Machine-learning estimates.

ML-r2SCANh run on B2Li6O9W (No. 19) (remark: without LO-TO splitting) finished: highest phonon wavenumber at q = 0 (without LO–TO splitting) = 1271 cm⁻¹
ML-r2SCAN+U run on CaCd2O5 (No. 65), at 300 kelvin finished: κL (isotopically pure) = 4.5 W m-1 K-1
ML-r2SCAN meta-GGA run on IrMg2O6Pb (No. 146) finished: bulk elastic modulus = 145 GPa
ML-r2SCAN meta-GGA run on PuS6Sc2Tl3 (No. 12) finished: r2SCAN-BTE orientationally averaged lattice thermal conductivity at 300 K in the isotopically pure limit = 1.23 W m-1 K-1